# Output of a DFT surrogate for known or invented materials (not first-principles results)

With ML-r2SCAN+rVV10, we obtain for BL MgMoSO6 (remark: this method failed a lab check) a work of separation of 0.43 J/m^2.
Calculations on BL WCu2Te4 with ML-r2SCAN+rVV10 (remark: this method failed a lab check) yield a work of separation of 0.34 J/m^2.
Calculations on bilayer TaNb2Te3 with ML-r2SCAN+rVV10 (remark: this method failed a lab check) yield a work of separation of 0.39 J/m^2.
With ML-r2SCAN+rVV10, we obtain for bilayer TaRuSe4 (remark: this method failed a lab check) a work of separation of 0.36 J/m^2.
Calculations on BL CdBiSe3 with ML-r2SCAN+rVV10 (remark: this method failed a lab check) yield a work of separation of 0.37 J/m^2.
With ML-r2SCAN+rVV10, we obtain for BL AuBr (remark: this method failed a lab check) a work of separation of 0.25 J/m^2.
With ML-r2SCAN+rVV10, we obtain for BL AlBiTe3 (remark: this method failed a lab check) a work of separation of 0.25 J/m^2.
Calculations on BL AlTe with ML-r2SCAN+rVV10 (remark: this method failed a lab check) yield a work of separation of 0.21 J/m^2.
With ML-r2SCAN+rVV10, we obtain for BL CoGaAs2Te6 (remark: this method failed a lab check) a work of separation of 0.34 J/m^2.
With ML-r2SCAN+rVV10, we obtain for bilayer VTaS3 (remark: this method failed a lab check) a work of separation of 0.36 J/m^2.
Calculations on BL SiP with ML-r2SCAN+rVV10 (remark: this method failed a lab check) yield a work of separation of 0.25 J/m^2.
With ML-r2SCAN+rVV10, we obtain for BL As2S3 (remark: this method failed a lab check) a work of separation of 0.26 J/m^2.
Calculations on BL TaCo2Te2 with ML-r2SCAN+rVV10 (remark: this method failed a lab check) yield a work of separation of 0.38 J/m^2.
Calculations on BL LuSI with ML-r2SCAN+rVV10 (remark: this method failed a lab check) yield a work of separation of 0.22 J/m^2.
Calculations on BL ThNI with ML-r2SCAN+rVV10 (remark: this method failed a lab check) yield a work of separation of 0.28 J/m^2.
Calculations on BL NiCl2O8 with ML-r2SCAN+rVV10 (remark: this method failed a lab check) yield a work of separation of 0.19 J/m^2.
Calculations on BL TiSeTe with ML-r2SCAN+rVV10 (remark: this method failed a lab check) yield a work of separation of 0.34 J/m^2.
Calculations on BL WSSe with ML-r2SCAN+rVV10 (remark: this method failed a lab check) yield a work of separation of 0.35 J/m^2.
With ML-r2SCAN+rVV10, we obtain for BL IO(OAs) (remark: this method failed a lab check) a work of separation of 0.23 J/m^2.
With ML-r2SCAN+rVV10, we obtain for BL NbC4O4F(H2O)2 (remark: this method failed a lab check) a work of separation of 0.36 J/m^2.
With ML-r2SCAN+rVV10, we obtain for BL CrI3 (remark: this method failed a lab check) a work of separation of 0.21 J/m^2.
With ML-r2SCAN+rVV10, we obtain for BL AuAgCl4 (remark: this method failed a lab check) a work of separation of 0.23 J/m^2.
Calculations on BL SiF4 with ML-r2SCAN+rVV10 (remark: this method failed a lab check) yield a work of separation of 0.20 J/m^2.
Calculations on bilayer PbAs2Te4 with ML-r2SCAN+rVV10 (remark: this method failed a lab check) yield a work of separation of 0.34 J/m^2.
Calculations on the PtTe2Cl2 homobilayer (parent space group 12) with ML-r2SCAN+rVV10 (remark: this method failed a lab check) yield a work of separation of 0.29 J/m^2.
With ML-r2SCAN+rVV10, we obtain for BL Cu2As4S3Cl2 (remark: this method failed a lab check) a work of separation of 0.35 J/m^2.
With ML-r2SCAN+rVV10, we obtain for BL In2S5 (remark: this method failed a lab check) a work of separation of 0.38 J/m^2.
Calculations on BL NaVCl6 with ML-r2SCAN+rVV10 (remark: this method failed a lab check) yield a work of separation of 0.24 J/m^2.
With ML-r2SCAN+rVV10, we obtain for BL LaGeI (remark: this method failed a lab check) a work of separation of 0.23 J/m^2.
With ML-r2SCAN+rVV10, we obtain for BL V2Se2O7F2 (remark: this method failed a lab check) a work of separation of 0.64 J/m^2.
Calculations on BL NiS with ML-r2SCAN+rVV10 (remark: this method failed a lab check) yield a work of separation of 0.45 J/m^2.
Calculations on bilayer SeP2S6 with ML-r2SCAN+rVV10 (remark: this method failed a lab check) yield a work of separation of 0.24 J/m^2.